Estimates from a network trained on simulations for real and hypothetical materials.

ML-DFT-r2SCAN gives monoclinic Pb2CaO6 [C2/m] (temperature: 300) a r2SCAN-BTE orientationally averaged lattice thermal conductivity at room temperature in the isotopically pure limit of 6.5 W m⁻¹ K⁻¹. ML-r2SCAN+U predicts that triclinic Mn2CrSi2BrO7 [P-1] (at T = 300 K) has a monoisotopic lattice thermal conductivity of 2.89 W m⁻¹ K⁻¹. ML-r2SCAN+rVV10 predicts that Y3Cu3Sb2SeS9 [P212121] has a r2SCAN-BTE orientationally averaged lattice thermal conductivity at room temperature in the isotopically pure limit of 0.80 W m⁻¹ K⁻¹. ML-DFT-r2SCAN predicts that cubic Ba2PtTiO6 [Fm-3m] (at T = 300 K) has a monoisotopic lattice thermal conductivity of 8.4 W m⁻¹ K⁻¹. ML-r2SCAN+rVV10 predicts that Mg2CdTe3 [Cc] (at 300 K) has a monoisotopic lattice thermal conductivity of 4.7 W m⁻¹ K⁻¹. ML-r2SCAN+rVV10 gives monoclinic HgSb2Se4 [C2/m] (temperature: 300) a r2SCAN-BTE orientationally averaged lattice thermal conductivity at room temperature in the isotopically pure limit of 0.89 W m⁻¹ K⁻¹. ML-DFT-r2SCAN gives Ag3AsS3 [R3c] (at 300 K) a monoisotopic lattice thermal conductivity of 0.45 W m⁻¹ K⁻¹. ML-DFT-r2SCAN gives trigonal Er2O2(CN2) [P-3m1] (at T = 300 K) a monoisotopic lattice thermal conductivity of 9.1 W m⁻¹ K⁻¹.